{"formula": "Be2Sn2Sb3P", "sg": "C2", "case": "P-on-Sb antisite, at the allowed chemical potentials that minimize its formation energy", "xc": "ML-r²SCAN with HSE06 band edges", "remark": "further charges may be stable", "formation energy with Fermi level in mid gap [eV]": 0.17}
{"formula": "Al18In7As10P15", "sg": "Imm2", "case": "Sn replacing In, at the allowed chemical potentials that minimize its formation energy", "xc": "ML-r²SCAN with HSE06 band edges", "remark": "further charges may be stable", "formation energy with Fermi level in mid gap [eV]": 0.13}
{"formula": "Ba2LuGaSe5", "sg": "Cmc2_1", "case": "missing Ba atom, at the allowed chemical potentials that minimize its formation energy", "xc": "ML-r²SCAN with HSE06 band edges", "remark": "further charges may be stable", "formation energy with Fermi level in mid gap [eV]": 1.39}
{"formula": "Cu2In2TeS3", "sg": "C2", "case": "interstitial H", "xc": "an ML model of the study of a defect (r²SCAN, against HSE06's band edges)", "remark": "further charges may be stable", "defect's formation energy in mid-gap, under the growth that favours it [eV]": 1.36}
{"formula": "LiMoAsO6", "sg": "P42nm", "case": "Mo vacancy, in the growth that favours it most", "xc": "ML-r²SCAN with HSE06 band edges", "remark": "further charges may be stable", "formation energy with Fermi level in mid gap [eV]": 7.34}
{"formula": "SiTeS", "sg": "P2_1/c", "case": "N interstitial", "xc": "an ML model of the study of a defect (r²SCAN+rVV10, against HSE06's band edges)", "remark": "further charges may be stable", "defect's formation energy in mid-gap, under the growth that favours it [eV]": 2.84}
{"formula": "K4FeTe3", "sg": "Pnma", "case": "K self-interstitial, at the allowed chemical potentials that minimize its formation energy", "xc": "ML-r²SCAN+rVV10 with HSE06 band edges", "remark": "further charges may be stable", "formation energy with Fermi level in mid gap [eV]": 1.13}
{"formula": "Mg2TaN3", "sg": "C2/m", "case": "Si replacing N, at the allowed chemical potentials that minimize its formation energy", "xc": "ML-r²SCAN with HSE06 band edges", "remark": "further charges may be stable", "formation energy with Fermi level in mid gap [eV]": 4.86}
{"formula": "zirconia (ZrO2)", "sg": "P2_1/c", "case": "Rh replacing Zr", "xc": "an ML model of the study of a defect (r²SCAN, against HSE06's band edges)", "remark": "further charges may be stable", "defect's formation energy in mid-gap, under the growth that favours it [eV]": 1.30}
{"formula": "Y3O4Br", "sg": "Cmcm", "case": "Mg on Y's site, in the growth that favours it most", "xc": "ML-r²SCAN with HSE06 band edges", "remark": "further charges may be stable", "formation energy with Fermi level in mid gap [eV]": 0.89}
{"formula": "C8H12N2S2Zn2", "sg": "Cmc2_1", "case": "Mn replacing Zn", "xc": "an ML model of the study of a defect (r²SCAN, against HSE06's band edges)", "remark": "further charges may be stable", "defect's formation energy in mid-gap, under the growth that favours it [eV]": 0.47}
{"formula": "NiCdZn2Se4", "sg": "I-42m", "case": "Zn-on-Ni antisite, at the allowed chemical potentials that minimize its formation energy", "xc": "ML-r²SCAN+rVV10 with HSE06 band edges", "remark": "further charges may be stable", "formation energy with Fermi level in mid gap [eV]": 0.11}
{"formula": "Mg2CdZnS4", "sg": "I-42m", "case": "S self-interstitial, at the allowed chemical potentials that minimize its formation energy", "xc": "ML-r²SCAN with HSE06 band edges", "remark": "further charges may be stable", "formation energy with Fermi level in mid gap [eV]": 1.55}
{"formula": "ScAl3N4", "sg": "Cm", "case": "Sn replacing N, at the allowed chemical potentials that minimize its formation energy", "xc": "ML-r²SCAN with HSE06 band edges", "remark": "further charges may be stable", "formation energy with Fermi level in mid gap [eV]": 4.67}
{"formula": "ScPSe3S", "sg": "P-1", "case": "N replacing Se, at the allowed chemical potentials that minimize its formation energy", "xc": "ML-r²SCAN+rVV10 with HSE06 band edges", "remark": "further charges may be stable", "formation energy with Fermi level in mid gap [eV]": 1.40}
{"formula": "Li4UO5", "sg": "I4/m", "case": "Ni on Li's site, in the growth that favours it most", "xc": "ML-r²SCAN with HSE06 band edges", "remark": "further charges may be stable", "formation energy with Fermi level in mid gap [eV]": 0.27}
{"formula": "Ba2BiF", "sg": "P21/c", "case": "Sn on Bi's site, in the growth that favours it most", "xc": "ML-r²SCAN+rVV10 with HSE06 band edges", "remark": "further charges may be stable", "formation energy with Fermi level in mid gap [eV]": 0.50}
{"formula": "Sc3InS6", "sg": "R3", "case": "F on S's site, in the growth that favours it most", "xc": "ML-r²SCAN with HSE06 band edges", "remark": "further charges may be stable", "formation energy with Fermi level in mid gap [eV]": 0.43}
{"formula": "Ba3MgSb2S9", "sg": "P63/mmc", "case": "Sb vacancy, in the growth that favours it most", "xc": "ML-r²SCAN with HSE06 band edges", "remark": "further charges may be stable", "formation energy with Fermi level in mid gap [eV]": 1.23}
{"formula": "CaBa2F6", "sg": "P-1", "case": "Ba-on-Ca antisite, at the allowed chemical potentials that minimize its formation energy", "xc": "ML-r²SCAN+rVV10 with HSE06 band edges", "remark": "further charges may be stable", "formation energy with Fermi level in mid gap [eV]": 0.50}
{"formula": "silver antimony sulfide (AgSbS2)", "sg": "C2/c", "case": "N replacing S, at the allowed chemical potentials that minimize its formation energy", "xc": "ML-r²SCAN with HSE06 band edges", "remark": "further charges may be stable", "formation energy with Fermi level in mid gap [eV]": 2.67}
{"formula": "indium phosphide (InP)", "sg": "F-43m", "case": "Ni replacing In", "xc": "an ML model of the study of a defect (r²SCAN, against HSE06's band edges)", "remark": "further charges may be stable", "defect's formation energy in mid-gap, under the growth that favours it [eV]": 1.89}
{"formula": "Cu2In2Se3S", "sg": "C2", "case": "N replacing S, at the allowed chemical potentials that minimize its formation energy", "xc": "ML-r²SCAN with HSE06 band edges", "remark": "further charges may be stable", "formation energy with Fermi level in mid gap [eV]": 2.64}
{"formula": "Pa3Rh3Sb4", "sg": "I-43d", "case": "S replacing Sb, at the allowed chemical potentials that minimize its formation energy", "xc": "ML-r²SCAN with HSE06 band edges", "remark": "further charges may be stable", "formation energy with Fermi level in mid gap [eV]": 1.13}